compound & space group & system & method & remark & result \\
\hline
cubic In8Ir4V3 & Pm-3m, no. 221 & - & ML-r2SCAN & - & shear modulus 53 GPa \\
rhombohedral PuRbTe2 & R-3m, no. 166 & paired Rb-on-Te and Te-on-Rb antisites, charge: 0 & ML-r²SCAN+rVV10 & - & energy to exchange two nearby atoms 4.70 eV \\
monoclinic Ni2Hf4AsP & Pm, no. 6 & - & ML-r2SCAN & - & formation energy -0.93 eV per atom \\
trigonal Cd2Ag3PoCl9 & P-3m1, no. 164 & - & ML-HSE06 & - & predicted band gap 2.05 eV \\
film of rhombohedral RbHoO2(0001) on cubic GaN(111)A, fit 2 & - & - & ML-r²SCAN+rVV10 with HSE06 band edges & 4f levels left out & valence offset (film less substrate) 2.03 eV \\
GaSb(110)/MgRh interface & - & - & ML-r2SCAN & - & interface energy -0.07 J/m² \\
Ti4RaZr2 & P63/mmc & - & ML-r2SCAN & - & formation energy 0.18 eV per atom \\
amorphous Fe0.63W0.15B0.22 & - & - & ML-r2SCAN & a learned potential made the glass; the modulus is about 15% above a fully relaxed glass's & Young's modulus 191 GPa \\
SiGe(100)/VIr3 interface & - & - & ML-r²SCAN with HSE06 band edges & this method failed a lab check & electron barrier 0.77 eV \\
hexagonal Rh3GaAl2La3C4 & P63/mmc, no. 194 & - & ML-r²SCAN, from the Fermi surface & - & mean plasma frequency 2.94 eV \\
Sc3Pt/a-ZrO2 stack & - & - & ML-r2SCAN & a learned potential made the glass & unrelaxed work of separation 4.42 J/m² \\
rhombohedral Ti6Au2N5(01-18) & R-3m, no. 166 & - & ML-r2SCAN & - & work function 3.32 eV \\